Estimates, from a fitted model

# ML-estimated characteristic Debye temperature [K]; ML-estimated volume per atom [Å³]; ML-estimated bulk modulus K [GPa]
Ir4Be: 362, 13.0, 331
Ta2SnC: 297, 15.4, 205
ZnCo: 401, 12.4, 147
LiAl0.51Zn0.49 (Fd-3m): 415, 15.4, 45.5
Ca2VGe3: 326, 21, 65
TiNb1.99Zr0.01Mo: 318, 17.1, 170
CdSi4H4N10: 520, 11.1, 65
Na3Sb3PbS8: 210, 25, 27.0
Sr3Hf2Co2Si11B3: 465, 16.1, 118
SbV2Al20 (Fd-3m): 431, 16.8, 93
EuSSe: 226, 24, 55
AgZnGaSe3: 223, 24, 57
LaMnFeSi2 (I4/mmm, No. 139): 401, 17.0, 108
Fe2Sb2Os3O13: 483, 11.0, 224
ScSiAg: 421, 17.5, 109
VTaGaC: 451, 13.0, 209
La3As4Pd4: 260, 21, 98
CeSi3Sb2Rh2: 318, 19.1, 114
LuGeAu0.75Ag0.25: 255, 19.6, 110
VAg4P12 (Im-3, No. 204): 347, 18.4, 72
SmAgCu4: 272, 15.5, 108
Sr2Sn5Al2: 201, 28, 45.6
ordered Sb0.5P0.5Ru: 320, 15.8, 165
Ni0.85Ta0.1V1.9Se4: 272, 17.9, 82